a-SiO2/a-HfO2 (oxide layer: 50% Mo + 50% Te) by ML-r²SCAN (remark: a learned potential made the glass; this method failed a lab check; the HfO2 is largely crystalline) → threshold shift -0.651 V
amorphous SiO2/HfO2 with an oxide layer of 50% Ba and 50% Po by ML-r²SCAN (remark: a learned potential made the glass; this method failed a lab check; the HfO2 is largely crystalline) → threshold shift -1.226 V
amorphous SiO2/HfO2 with an oxide layer of 75% Al and 25% Sm by ML-r²SCAN (remark: a learned potential made the glass; this method failed a lab check; the HfO2 is largely crystalline) → threshold shift -0.081 V
BeO_x-inserted amorphous SiO2/HfO2 by ML-r²SCAN (remark: a learned potential made the glass; this method failed a lab check; the HfO2 is largely crystalline) → threshold shift 0.054 V
a-SiO2/a-HfO2 (oxide layer: 50% Ta + 50% Sr) by ML-r²SCAN (remark: a learned potential made the glass; this method failed a lab check; the HfO2 is largely crystalline) → threshold shift -0.656 V
a-SiO2/ThO_x/a-HfO2 (3.6×10¹⁴ Th atoms/cm² in the interlayer) by ML-r²SCAN (remark: a learned potential made the glass; this method failed a lab check; the HfO2 is largely crystalline) → threshold shift -0.413 V
a-SiO2/a-HfO2 (oxide layer: 75% Nd + 25% Ce) by ML-r²SCAN (remark: a learned potential made the glass; this method failed a lab check; the HfO2 is largely crystalline) → threshold shift -0.537 V
a-SiO2/a-HfO2 (oxide layer: 75% P + 25% C) by ML-r²SCAN (remark: a learned potential made the glass; this method failed a lab check; the HfO2 is largely crystalline) → threshold shift -0.558 V
a-SiO2/a-HfO2 (oxide layer: 50% La + 50% Gd) by ML-r²SCAN (remark: a learned potential made the glass; this method failed a lab check; the HfO2 is largely crystalline) → threshold shift -0.564 V
amorphous SiO2/HfO2 with an oxide layer of 75% Dy and 25% Ti by ML-r²SCAN (remark: a learned potential made the glass; this method failed a lab check; the HfO2 is largely crystalline) → threshold shift -0.279 V
a-SiO2/a-HfO2 (oxide layer: 75% Pm + 25% Sc) by ML-r²SCAN (remark: a learned potential made the glass; this method failed a lab check; the HfO2 is largely crystalline) → threshold shift -0.469 V
a-SiO2/a-HfO2 (oxide layer: 50% Dy + 50% Bi) by ML-r²SCAN (remark: a learned potential made the glass; this method failed a lab check; the HfO2 is largely crystalline) → threshold shift -0.573 V
amorphous SiO2/HfO2 with an oxide layer of Tl by ML-r²SCAN (remark: a learned potential made the glass; this method failed a lab check; the HfO2 is largely crystalline) → threshold shift -1.157 V
a-SiO2/a-HfO2 (oxide layer: 75% V + 25% Na) by ML-r²SCAN (remark: a learned potential made the glass; this method failed a lab check; the HfO2 is largely crystalline) → threshold shift -0.726 V
a-SiO2/a-HfO2 (oxide layer: 50% Al + 50% Ga) by ML-r²SCAN (remark: a learned potential made the glass; this method failed a lab check; the HfO2 is largely crystalline) → threshold shift 0.166 V
a-SiO2/a-HfO2 (oxide layer: 50% Be + 50% V) by ML-r²SCAN (remark: a learned potential made the glass; this method failed a lab check; the HfO2 is largely crystalline) → threshold shift -0.007 V
a-SiO2/(Lu,Nb)Ox/a-HfO2 (interlayer with Lu:Nb = 50:50 and 10.9×10¹⁴ cations cm⁻²) by ML-r²SCAN (remark: a learned potential made the glass; this method failed a lab check; the HfO2 is largely crystalline) → threshold shift -0.066 V
a-SiO2/a-HfO2 (oxide layer: 75% Li + 25% Nb) by ML-r²SCAN (remark: a learned potential made the glass; this method failed a lab check; the HfO2 is largely crystalline) → threshold shift -0.805 V
amorphous SiO2/HfO2 with an oxide layer of 75% Sr and 25% Nd by ML-r²SCAN (remark: a learned potential made the glass; this method failed a lab check; the HfO2 is largely crystalline) → threshold shift -1.045 V
a-SiO2/(Ba,Lu)Ox/a-HfO2 (interlayer with Ba:Lu = 50:50 and 10.9×10¹⁴ cations cm⁻²) by ML-r²SCAN (remark: a learned potential made the glass; this method failed a lab check; the HfO2 is largely crystalline) → threshold shift -0.869 V
a-SiO2/GaO_x/a-HfO2 (3.6×10¹⁴ Ga atoms/cm² in the interlayer) by ML-r²SCAN (remark: a learned potential made the glass; this method failed a lab check; the HfO2 is largely crystalline) → threshold shift 0.134 V
a-SiO2/a-HfO2 (oxide layer: 50% Rb + 50% Ta) by ML-r²SCAN (remark: a learned potential made the glass; this method failed a lab check; the HfO2 is largely crystalline) → threshold shift -1.183 V
a-SiO2/a-HfO2 (oxide layer: 50% Ba + 50% Be) by ML-r²SCAN (remark: a learned potential made the glass; this method failed a lab check; the HfO2 is largely crystalline) → threshold shift -0.830 V
a-SiO2/UO_x/a-HfO2 (3.6×10¹⁴ U atoms/cm² in the interlayer) by ML-r²SCAN (remark: a learned potential made the glass; this method failed a lab check; the HfO2 is largely crystalline) → threshold shift -0.257 V